Estimated by a model fitted to DFT

alpha-Al2O3 (space group R-3c), Fe on Al's site next to Ti on Al's site | ML-estimated HSE06 | complex binding energy for neutral pair from neutral constituents (energy released on pairing): 0.62 eV
ferroelectric orthorhombic HfO₂, Hᵢ–Zr_Hf center | surrogate HSE06 | complex binding energy for Fermi energy at the conduction band edge (energy released on pairing): -0.31 eV
hexagonal La₂O₃ (space group P3̄m1), C_O–C_O center | ML-estimated HSE06 | complex binding energy for neutral pair from neutral constituents (energy released on pairing): 3.75 eV
ordered Hf₀.₅Zr₀.₅O₂ (space group Pc), W_Hf–B_Hf center, alloy in an ordered configuration | ML-estimated HSE06 | complex binding energy for (B_Hf-W_Hf)⁺ from B_Hf⁻ + W_Hf²⁺ (energy released on pairing): 0.97 eV